Learned estimates of DFT results for materials that may not exist:

Compound	Symmetry	Case	Functional	Remark	Result
Fm-3m LiF(100) on R-3m Sr3P2O8(01-15), fit 2	-	-	ML-r²SCAN+rVV10 with HSE06 band edges	-	VBO (LiF relative to Sr$_{3}$P$_{2}$O$_{8}$) -2.25 eV
CaB$_{2}$C$_{2}$	I4/mcm	substitutional lanthanum on the calcium site ($\mathrm{La_{Ca}}$)	ML-HSE06	further charges may be stable	(+/0) thermodynamic transition level above the valence band edge 0.93 eV
c-BN(001) with a ZrNi$_{2}$Ga overlayer	-	-	ML-r2SCAN	-	interface energy E$_{int}$ 3.67 J m⁻²
Mg$_{3}$Au$_{2}$Ga	P4/mmm	-	ML-r2SCAN	-	bulk elastic modulus 74 GPa
amorphous Nd2O3 on Ga2AsP	-	-	ML-r²SCAN with hybrid band edges	a learned potential made the glass; this method failed a lab check; 4f levels left out	CBO (Nd$_{2}$O$_{3}$ relative to Ga$_{2}$AsP) 1.26 eV
CaSn$_{2}$O$_{4}$	Pbcm	$\mathrm{V_{Ca}}$ migration, ion charge: 2, path: the easiest	ML-HSE06 on a learned potential's paths	-	activation energy for migration 1.38 eV
ZnO/Al$_{2}$O$_{3}$/La$_{2}$O$_{3}$-doped SiO$_{2}$ glass (11.2 mol% ZnO, 7.8 mol% Al$_{2}$O$_{3}$ and 3.9 mol% La$_{2}$O$_{3}$)	-	-	ML-r²SCAN+rVV10	a learned potential made the glass	per-atom formation energy -2.96 eV/atom
YSiF	Cmcm	-	ML-r2SCAN	-	formation energy from the elements -2.35 eV/atom
Rb$_{4}$KAgGa$_{2}$F$_{12}$	R$\bar{3}$m	-	ML-r2SCAN	-	shear modulus G 15.7 GPa
amorphous Ge56Sr44 oxide	-	-	an ML model of a learned potential	-	mass density 4.07 g/cc
MoN(10$\bar{1}$0)/Cu$_{3}$Au(111) interface	-	-	ML-r²SCAN+rVV10	this method failed a lab check	ideal work of separation 2.08 J m⁻²
Si$_{0.51}$Mg$_{0.27}$Ta$_{0.17}$Ti$_{0.05}$O$_{x}$N$_{y}$ glass (N/(N+O) = 0.34)	-	-	an ML model of a learned potential	-	mass density 3.94 g/cc